1. amorphous Ni78H22 at 1.737 g/cm³: ML-r²SCAN+rVV10 (remark: a learned potential made the glass) modulus of elasticity in tension 104 GPa
2. amorphous silicon barium lanthanum oxide (Ba/(Si+Ba+La) = 0.11, La/(Si+Ba+La) = 0.11): ML-r²SCAN+rVV10 (remark: a learned potential made the glass) modulus of elasticity in tension 61 GPa
3. amorphous TaHfZrOx (Ta:Hf:Zr = 44:31:25): ML-r²SCAN+rVV10 (remark: a learned potential made the glass) modulus of elasticity in tension 119 GPa
4. amorphous tellurium tin oxide (Te₀.₈₉Sn₀.₁₁O₂): ML-r²SCAN+rVV10 (remark: a learned potential made the glass) modulus of elasticity in tension 48.5 GPa
5. amorphous Fe–Co–B (64 at.% Fe, 24 at.% Co and 12 at.% B): ML-r2SCAN (remark: a learned potential made the glass; the modulus is about 15% above a fully relaxed glass's) modulus of elasticity in tension 162 GPa
6. amorphous Fe–Ti–Si–B (64 at.% Fe, 17 at.% Ti, 7 at.% Si and 12 at.% B): ML-r2SCAN (remark: a learned potential made the glass; the modulus is about 15% above a fully relaxed glass's) modulus of elasticity in tension 150 GPa
7. amorphous TiTaTeSiOx (Ti:Ta:Te:Si = 38:27:20:15): ML-r²SCAN+rVV10 (remark: a learned potential made the glass) modulus of elasticity in tension 79 GPa
8. amorphous Sn53Ni38W9 oxide: ML-r²SCAN+rVV10 (remark: a learned potential made the glass) modulus of elasticity in tension 113 GPa
9. amorphous SiNbZrOx (Si:Nb:Zr = 68:18:14): ML-r²SCAN+rVV10 (remark: a learned potential made the glass) modulus of elasticity in tension 63 GPa
10. amorphous NbLaTiOx (Nb:La:Ti = 46:29:25): ML-r²SCAN+rVV10 (remark: a learned potential made the glass) modulus of elasticity in tension 85 GPa
11. amorphous LaSiNaOx (La:Si:Na = 71:17:12): ML-r²SCAN+rVV10 (remark: a learned potential made the glass) modulus of elasticity in tension 74 GPa
12. amorphous Fe–Y–B (45 at.% Fe, 12 at.% Y and 43 at.% B): ML-r2SCAN (remark: a learned potential made the glass; the modulus is about 15% above a fully relaxed glass's) modulus of elasticity in tension 166 GPa
13. amorphous Zn60In26Zr14 oxide: ML-r²SCAN+rVV10 (remark: a learned potential made the glass) modulus of elasticity in tension 102 GPa
14. amorphous Sn47Ga34In19 oxide: ML-r²SCAN+rVV10 (remark: a learned potential made the glass) modulus of elasticity in tension 125 GPa
15. amorphous Sn–Ti–Ga–S (61 at.% Sn, 11 at.% Ti, 8 at.% Ga and 20 at.% S): ML-r²SCAN+rVV10 (remark: a learned potential made the glass) modulus of elasticity in tension 47.6 GPa
16. amorphous BSiTiAlOx (B:Si:Ti:Al = 31:31:19:19): ML-r²SCAN+rVV10 (remark: a learned potential made the glass) modulus of elasticity in tension 61 GPa